Values estimated by a neural network:

ML-r²SCAN+rVV10 predicts that hexagonal V2AlC (0001) with a tetragonal TiGa3 (101) overlayer (remark: this method failed a lab check) has a work of separation of 4.24 J/m². ML-r2SCAN meta-GGA predicts that Ho2BeO4 in Pnma has a bulk modulus of 141 GPa. ML-HSE06 hybrid DFT gives Ag5InP in P4/mmm, #123 an estimated band gap of 0.00 eV. ML-r2SCAN meta-GGA gives ScHf6Si2 in P4/mmm a bulk modulus of 115 GPa. ML-r2SCAN meta-GGA predicts that Ba8In4PdPt in P1, #1 has a phonon-limited resistivity at 300 K of 199 μΩ cm. ML-r²SCAN with HSE06 band edges predicts that a Mg-for-Al substitution in Al6O14Sr5 in P21/c, #14 (remark: further charges may be stable) has a transition level above valence band (0/-1) of 1.55 eV. ML-r2SCAN meta-GGA predicts that F7K3Zn2(114) in I4/mmm, #139 has an ionization energy of 6.23 eV. ML-r2SCAN meta-GGA predicts that CFe11TiY in Imm2, #44 has a bulk modulus of 147 GPa. ML-r2SCAN meta-GGA predicts that Nb5S2Se2Si2 in P-4m2, #115 has a formation energy of -0.92 eV/atom. ML-r²SCAN+rVV10 predicts that C2O2Ta3 in P-3m1, #164 has a formation energy of -1.57 eV/atom. ML-r²SCAN+U+rVV10 predicts that CuO3Zr(010) in C2, #5 has an ionization energy of 6.32 eV. ML-r²SCAN+rVV10 predicts that RhSbSr in P-3m1, #164 has a bulk modulus of 50.0 GPa.